Estimates, from a fitted model

Columns: ML-estimated volume per atom [Å³]; ML-estimated linear expansion coefficient [10⁻⁶/K]
BiPtS | 21.1 11.6
Dy3Si3O10Cl | 13.49 6.2
Ag3F0.05As0.95S4 | 22.2 10.5
Sr2ErScO6 | 14.14 9.7
EuAl2GaNi | 18.72 14.2
TcNCl4 | 25.2 27.1
SrF5 | 15.18 25.2
CaTiTeO6 | 12.70 9.0